| Crystal | Symmetry | Theory | Result |
|---|---|---|---|
| TiHf | P21/m | ML-r2SCAN | net magnetic moment 0.00 μB/atom |
| hexagonal WRhSn | P-62m | ML-r2SCAN | states at the Fermi level 0.44 per eV per atom |
| tetragonal Zr3MoCr4 | P4/mmm | ML-r2SCAN | formation energy with spin-orbit coupling 0.2 eV/atom |
| cubic HfTa2O7 | Pa-3 | ML-HSE06 | reflectance below the gap 0.08 |
| Ca3NiSiO6 | R-3c | ML-r2SCAN+U | distance to the next conduction band of its spin 0.0 eV |
| orthorhombic TiRe2 | Fmmm | ML-r2SCAN | states at Fermi level 0.6 per eV per atom |
| rhombohedral SrPd4GaAl2 | R-3m | ML-r2SCAN | resistivity times mean free path along worst axis 26 ×10⁻¹⁶ Ω m² |
| orthorhombic Li4La3Au4 | Immm | ML-r2SCAN | density 8.4 g/cm³ |